tantalum nitride (Ta7N9) (P321) was studied in ML-r2SCAN, where its bulk modulus equals 293 GPa.

amorphous B70Al22Sr8 oxide was studied in ML-r2SCAN (remark: a learned potential made the glass), where its static dielectric constant equals 5.20.